# Predictions of a model fitted to DFT for real and hypothetical materials (not first-principles results)

According to ML-r²SCAN+rVV10, a (0 1 0)-oriented surface of As<sub>2</sub>S<sub>3</sub> (arsenious sulfide) (P-1, no. 2) (from the bulk band edges) has a VBM depth below vacuum of 5.91 eV. According to ML-HSE06 hybrid DFT, In<sub>i</sub> in InCl<sub>3</sub> (indium trichloride) (P6<sub>3</sub>/m, no. 176) (remark: further charges may be stable) has a trap level E<sub>t</sub> − E<sub>v</sub> (0/−1) of 4.19 eV. According to ML-r²SCAN+rVV10 with HSE06 band edges, P63/mmc PtSb(10-10) on I41/amd ZrO2(101) (remark: this method failed a lab check) has an n-type Schottky barrier height of 1.73 eV. At the ML-r2SCAN meta-GGA level, RhP (rhodium monophosphide) (P6<sub>3</sub>/mmc, no. 194) shows a room-temperature resistivity of 29.9 μΩ-cm. According to ML-r²SCAN+rVV10, amorphous Al80Y20 oxynitride with 37% N (remark: a learned potential made the glass) has an elastic modulus of 160 GPa. According to ML-DFT-LDA, the (1 3 0) SrCa<sub>2</sub>Cu<sub>2</sub>ZnGe<sub>3</sub> surface (Cmcm, no. 63) has a work function of 3.74 eV. At the ML-r²SCAN+rVV10 level, amorphous Y67Zr19Ta8Hf6 oxide (remark: a learned potential made the glass) shows a formation energy E<sub>f</sub> of -3.75 eV atom⁻¹. According to ML-r²SCAN0, NaLaO<sub>2</sub> (sodium lanthanum oxide) (P6<sub>3</sub>/mmc, no. 194) has an ε<sub>s</sub> of 15.8.